ML estimates for real and hypothetical materials (not simulated directly):

Calculations on ZrGa₂Al (space group P3̄m1) with ML-r2SCAN meta-GGA yield a vm of 3.2 km/s. Calculations on Hf₃FeAl₈ (space group P1) with ML-r2SCAN meta-GGA yield a predicted band gap in the presence of spin-orbit coupling of 0.0 eV. With ML-r²SCAN + spin-orbit coupling, we obtain for C₁₂H₁₄P₄O₄ (space group P1̄) a linear-in-k valence-band spin-splitting parameter of 0.000 eV Å. Calculations on ordered Cs₀.₅Na₀.₅LaS₂ (space group P2) with ML-HSE06 hybrid DFT yield a predicted direct band gap of 3.2 eV.